None of the values below was calculated or measured; each is a machine-learned estimate of what the named method would yield. Some random noise has been added.

In estimated r2SCAN+rVV10, the work of separation associated with Ti-ended 211 MAX-type Ti2SnC(0001) coated with TiAl(101), with 11.6 atoms of B per square nanometre at the boundary (remark: this method has passed no lab check, and failed one on pairs that react) is about 4.69 J/m².
This section concerns Cu(111) in contact with rutile-type SnO2(101) across an interface containing Mn impurities at 1.4e15 cm⁻² (remark: this method failed a lab check: a work of adhesion's change between two substrates), whose relaxed work of separation (impurity left on the energetically preferred surface) in estimated r2SCAN+rVV10 is 3.3 J/m².
We report the estimated r2SCAN dopant segregation energy for the TiGe2/Si(111) interface with the Pd_i defect (remark: an idealized interface) as -1.71 eV.
Turning to substitutional In on the Ge site at the Ge(001) face beneath a layer of NiSi (remark: an idealized interface), the estimated r2SCAN dopant segregation energy (positive if the dopant prefers the semiconductor interior to every interface site) amounts to -0.8 eV.
The entry for the interface between Mo(110) and rock salt-type KCl(001) containing a sheet density of 4.6e14 Cl atoms per cm² (remark: not checked against measurements) records the estimated r2SCAN relaxed separation work as about 0.0 J/m2.
The estimated HSE06 functional places the binding energy for the P_Si substitutional defect next to a vacancy on the Hf sublattice in hafnon, HfSiO4 (remark: all defects neutral) at 5.5 eV.
In the estimated HSE06 description of the first-neighbour pair formed by the Sc-on-W substitution and a single N adatom in monolayer WSe2 (remark: all defects neutral), the defect-pair binding energy is 1.0 eV.
Here the neutral complex binding energy for a defect pair in SiGe (F-43m) with the Ga-on-Ge substitution next to Sr occupying one Si site is given by estimated HSE06 as about 1.03 eV.
With estimated r2SCAN, the relaxed work of adhesion for the Co(0001)-on-ζ-Fe2N-type Mo2C(101) interface carrying O at a dose of 3.5e14 cm^-2 (remark: not checked against measurements) is 3.31 J/m².
The segregation energy obtained with estimated r2SCAN for one Cl atom in an interstitial position at the boundary between Si(001) and a film of HfZn2 (remark: an idealized interface) is -1.71 eV.
